Values estimated by a neural network (not calculations):

[ML-HSE06 hybrid DFT] K2CeSc2Zn2Br4Cl12 (P1, triclinic): ε_inf = 3.04
[ML-r²SCAN+rVV10 with HSE06 band edges] TiN(001) on KTaO3(110) (cubic perovskite structure): n-type Schottky barrier = -0.65 eV
[ML-r2SCAN meta-GGA] CuMoS2 (P-3, trigonal): bulk resistivity at room temperature = 112 uOhm cm
[ML-r²SCAN+rVV10] NiBi12Nb11O54 (P1): B_0 = 104 GPa
[ML-r2SCAN meta-GGA] SrMoN3 (P1, triclinic): formation energy from the elements = -0.75 eV per atom
[ML-r2SCAN meta-GGA] Ca2Ho3Mg4Nb3O18 (P-1, triclinic): total (electronic + ionic) dielectric constant = 26.9
[ML-r²SCAN+rVV10 with HSE06 band edges] Pm-3m CsBr(110) on I-42m Cu2CdGeTe4(001), fit 2: hole barrier from CsBr into Cu2CdGeTe4 = -2.33 eV
[ML-r²SCAN+rVV10] amorphous Si49Sb7Te44 (remark: a learned potential made the glass): Young's modulus of elasticity = 31.4 GPa